Output of a DFT surrogate for real and hypothetical materials

When R-3m Bi(0001) on P-4m2 InGaAs2(001) [zincblende (100)] is calculated with ML-r2SCAN+rVV10 with HSE06 band edges (remark: this method failed a lab check), the Schottky barrier height for electrons is 0.3 eV.